All values below are estimates from a machine-learned model of what the named method would give, not calculations or measurements. Some random noise has been added.

For P on Si's site next to Pt on Si's site in zinc-blende SiGe (F-43m, an ordered alloy), the surrogate HSE06 binding energy (positive if they attract) (between neutral defects) is about 1.1 eV.
In the case of the vacancy-centred In2P2V cluster in Ge, the total binding energy (neutral cluster relative to all its separate neutral parts, positive if bound) from surrogate HSE06 is 4.7 eV.
With the surrogate HSE06 functional, the pairing energy (> 0 is attractive) for neutral pair from neutral constituents for a scandium–silver defect pair (Sc(i)–Ag(i)) in zinc-blende Si0.5Ge0.5 (ordered alloy phase) works out to about 1.2 eV.
For a system consisting of the Nb-Be pair (Nbᵢ–Be_{Zr}) in tetragonal zirconium(IV) silicate (ZrSiO₄) (I4₁/amd), the surrogate HSE06 E_b (neutral pair from neutral constituents, positive means attraction) is 10.37 eV.
